Rough figures, taken from calculations and perturbed at random

1. monoclinic zirconia, complex formed by a substitutional niobium impurity at the zirconium site and a substitutional chlorine impurity at the oxygen site (NbZr–ClO): approximate HSE complex binding energy for neutral defects (positive means attraction) 1 eV
2. beta-silicon nitride in P63/m, silicon–nitrogen divacancy (VSi–VN): approximate HSE (remark: v_Si can rearrange into a lower defect) complex binding energy for V_N (q = +1) + V_Si (q = -1) → (V_N-V_Si) (q = 0) (positive means attraction) 3.52 eV
3. wurtzite ZnO in P63mc, Cu on Zn's site next to a vacancy of O: approximate HSE complex binding energy for Cu_Zn (q = 0) + V_O (q = +2) → (Cu_Zn-V_O) (q = +2) (positive means attraction) 0.54 eV
4. ferroelectric orthorhombic hafnium oxide, complex formed by a substitutional aluminum impurity at the hafnium site and a substitutional aluminum impurity at the hafnium site (AlHf–AlHf): approximate HSE (remark: the host may rearrange around Al_Hf–Al_Hf(0)) (0/2−) thermodynamic transition level above the valence band edge 1.85 eV
5. rhombohedral Al2O3 (alumina) in R-3c, diffusion of interstitial bromine, corundum, 1+ charge state: approximate r²SCAN 3D migration barrier 1.83 eV
6. diamond cubic silicon, complex formed by the manganese interstitial and substitutional gold (Mn_i–Au_Si): approximate HSE complex binding energy for p-type limit, EF = Ev (positive means attraction) 0.75 eV
7. rutile tin dioxide in P42/mnm, complex formed by a substitutional antimony impurity at the tin site and a substitutional indium impurity at the tin site (SbSn–InSn): approximate HSE complex binding energy for p-type limit, EF = Ev (positive means attraction) 0.27 eV
8. 4H-silicon carbide in P63mc, complex formed by a carbon interstitial and a substitutional arsenic impurity at the silicon site (C_i–As_Si): approximate HSE complex binding energy for As_Si (q = +1) + C_i (q = +2) → (As_Si-C_i) (q = +3) (positive means attraction) -1.1 eV
9. beta-gallium oxide in C2/m, complex formed by a gallium interstitial and a substitutional nitrogen impurity at the oxygen site (Ga_i–N_O): approximate HSE (remark: N_O–Ga_i(+4) may not be converged) (4+/2+) thermodynamic transition level below the conduction band edge 3.69 eV
10. tetragonal strontium titanate, complex formed by a strontium-site vacancy and a substitutional scandium impurity at the titanium site (VSr–ScTi): approximate HSE (remark: sensitive to the host's soft mode; the perfect host can distort, which the reference lacks; the host may rearrange around Sc_Ti–v_Sr(0)) (0/3−) thermodynamic transition level above the valence band edge 0.59 eV
11. wurtzite AlN in P63mc, O on N's site next to a vacancy of N: approximate HSE complex binding energy for EF = Ev + Eg/2 (positive means attraction) -0.33 eV
12. diamond-cubic germanium in Fd-3m, complex formed by substitutional nitrogen and substitutional carbon (NGe–CGe): approximate HSE (2−/3−) thermodynamic transition level above the valence band edge 0.33 eV
13. zinc-blende GaAs in F-43m, B on Ga's site next to Si on As's site: approximate HSE (remark: B_Ga–Si_As(-1) can rearrange into a lower defect) complex binding energy for p-type limit, EF = Ev (positive means attraction) 0.62 eV
14. cubic BAs (boron arsenide) in F-43m, diffusion of interstitial silicon, zinc-blende, neutral charge state: approximate r²SCAN 3D migration barrier 1.8 eV
15. cubic Cu2O (cuprous oxide) in Pn-3m, diffusion of interstitial arsenic, cuprite, 1+ charge state: approximate r²SCAN (remark: The lowest form's or the saddle's largest moves, in the smaller cell and then in HSE06, add up to over 0.8 Å, so HSE06's value is less sure) 3D migration barrier 0.7 eV
16. h-boron nitride in P63/mmc, complex formed by the hydrogen interstitial and the hydrogen interstitial (H_i–H_i): approximate HSE (remark: H_i–H_i(+2) is lower with its parts further apart) (2+/0) thermodynamic transition level above the valence band edge 0.95 eV